According to ML-r2SCAN, the AgGa₂Nb(101) surface in P4/mmm has an E_vac − E_F of 4.29 eV.

At the ML-r2SCAN level, Ba₆PtZn₂ in P2₁/c shows a shear elastic modulus of 6.5 GPa.